These calculated values have been blurred a little, so none is exact

Vanadium on the Si site adjacent to a C-on-Si antisite defect in 4H-carborundum was studied in approximate HSE06, where its (+1/0) CTL above the VBM equals 1.33 eV.